A fitted model's guesses for known or invented materials (not calculations)

amorphous Ge40Sn16Se30Te14 by ML-r²SCAN (remark: a learned potential made the glass) -> zero-frequency dielectric constant 32.1
NaInS2 (space group R-3m) by ML-r²SCAN (remark: without LO-TO splitting) -> maximum zone-center phonon frequency (no LO-TO splitting) 289 cm⁻¹
a-Hf0.9Tm0.1O1.95–GaN interface by ML-r2SCAN with hybrid band edges (remark: a learned potential made the glass; this method failed a lab check; 4f levels left out) -> conduction band offset Ec(Hf0.9Tm0.1O1.95) − Ec(GaN) 1.86 eV
Bi (0001) contact to ML InSe by ML-r2SCAN+rVV10 -> Wad (unrelaxed) 0.25 J/m2